Estimated by a model fitted to DFT

AlGaN2(110) [wurtzite (10-10)] deposited on CaF2(111) by ML-r²SCAN+rVV10 => W_sep 1.2 J/m²
Ni(111)/Ta2Si(101) interface by ML-r²SCAN+rVV10 (remark: this method has passed no lab check, and failed one on pairs that react) => W_sep 4.4 J/m²